Estimated by a model fitted to DFT

Task: estimate the estimated r²SCAN+rVV10 result for Pd₄S(110)/YZn(100).
Answer: W_sep 4.63 J m-2

Task: estimate the estimated r²SCAN+rVV10 result for Fd-3m MgCu2(100) on P63/mmc Ru(0001).
Answer: W_sep 3.53 J m-2

Task: estimate the estimated r²SCAN+rVV10 result for LaCu₂(0001)/Fe₄N(110).
Answer: W_sep 3.2 J m-2

Task: estimate the estimated r²SCAN+rVV10 result for Sm(0001)/MoP(101̄0).
Answer: W_sep 3.51 J m-2

Task: estimate the estimated r²SCAN+rVV10 result for the interface between Sc(0001) and B-ended MgB₂(101̄4) (aluminium diboride structure) (remark: this method has passed no lab check, and failed one on pairs that react).
Answer: W_sep 2.92 J m-2

Task: estimate the estimated r²SCAN+rVV10 result for CuSe₂(010)/Bi₂Ru₂O₇(100).
Answer: W_sep 0.74 J m-2

Q: What does estimated r²SCAN+rVV10 give for TaNi₂(110)/GaSb(110) (remark: this method failed a lab check: work of separation)?
A: The W_sep is 2.22 J m-2.

Task: estimate the estimated r²SCAN+rVV10 result for Pm-3m YPt3(100) on C2/c V2Se9(110) (remark: this method failed a lab check: work of separation).
Answer: W_sep 2.03 J m-2

Task: estimate the estimated r²SCAN+rVV10 result for Cmmm Ta5B6(010) on F-43m CdSe(110) (remark: this method failed a lab check: work of separation).
Answer: W_sep 1.22 J m-2

Task: estimate the estimated r²SCAN+rVV10 result for Ni₂Ge(001)/Th(111).
Answer: W_sep 3.87 J m-2

Q: What does estimated r²SCAN+rVV10 give for AuSn₄(010)/BPO₄(100) (remark: this method failed a lab check: work of separation)?
A: The W_sep is 0.31 J m-2.

Task: estimate the estimated r²SCAN+rVV10 result for bcc W(100)/Y₂C(101̄4).
Answer: W_sep 3.31 J m-2

Q: What does estimated r²SCAN+rVV10 give for Ta₂N(101̄0)/KrF₂(101) (remark: this method failed a lab check: work of separation)?
A: The W_sep is 6.97 J m-2.

Task: estimate the estimated r²SCAN+rVV10 result for CoSi(110)/PtSi(100).
Answer: W_sep 3.22 J m-2

Q: What does estimated r²SCAN+rVV10 give for CoGe₂(201)/FeP₂(001) (remark: this method failed a lab check: work of separation)?
A: The W_sep is 2.68 J m-2.

Task: estimate the estimated r²SCAN+rVV10 result for Pnma Ir2Si(001) on Pm-3m NbRh3(111).
Answer: W_sep 4.37 J m-2

Task: estimate the estimated r²SCAN+rVV10 result for VRh₃(100)/V₆Si₅(010).
Answer: W_sep 4.92 J m-2

Task: estimate the estimated r²SCAN+rVV10 result for IrO₂(100)/DyNiSb(110) (remark: this method failed a lab check: work of separation).
Answer: W_sep 3.38 J m-2

Q: What does estimated r²SCAN+rVV10 give for Ba₃As₁₄(010)/VFeSb(110)?
A: The W_sep is 1.92 J m-2.

Q: What does estimated r²SCAN+rVV10 give for Ba₂NF(101̄4)/LaAsTe(001)?
A: The W_sep is 1.18 J m-2.

Q: What does estimated r²SCAN+rVV10 give for Fe(110) on Mo5Si3(101) (W5Si3 structure) (remark: this method has passed no lab check, and failed one on pairs that react)?
A: The W_sep is 4.32 J m-2.

Q: What does estimated r²SCAN+rVV10 give for HfSi(001)/RbErO₂(101̄4) (remark: this method failed a lab check: work of separation)?
A: The W_sep is 1.37 J m-2.

Q: What does estimated r²SCAN+rVV10 give for RhSi(100)/BP(100) (remark: this method failed a lab check: work of separation)?
A: The W_sep is 3.34 J m-2.

Task: estimate the estimated r²SCAN+rVV10 result for Ni₂Si(100)/ZnWO₄(110) (remark: this method failed a lab check: work of separation).
Answer: W_sep 1.63 J m-2

Task: estimate the estimated r²SCAN+rVV10 result for I41md NbP(101) on I4/mcm Ba3SiO5(112) (remark: this method failed a lab check: work of separation).
Answer: W_sep 0.81 J m-2

Q: What does estimated r²SCAN+rVV10 give for the interface between Al₃Sc(111) and LaPO₄(001) (monazite structure) (remark: this method failed a lab check: a work of adhesion's change between two substrates)?
A: The W_sep is 0.83 J m-2.

Task: estimate the estimated r²SCAN+rVV10 result for the interface between Ca(001) and C(001) (diamond structure) (remark: this method failed its lab check).
Answer: W_sep 2.49 J m-2

Q: What does estimated r²SCAN+rVV10 give for Cu(110)/ZrAl₃(101)?
A: The W_sep is 3.42 J m-2.

Q: What does estimated r²SCAN+rVV10 give for Pmmn Ag3Sn(100) on P6/mmm ThIr5(0001)?
A: The W_sep is 3.55 J m-2.

Task: estimate the estimated r²SCAN+rVV10 result for Ru(101̄0)/CaCO₃(101̄4) (remark: this method failed a lab check: work of separation).
Answer: W_sep 0.95 J m-2

Task: estimate the estimated r²SCAN+rVV10 result for LuIr₂(100)/Fe₄N(100).
Answer: W_sep 5.08 J m-2

Q: What does estimated r²SCAN+rVV10 give for Aem2 Bi2TeO5(100) on F-43m ZnS(100)?
A: The W_sep is 0.68 J m-2.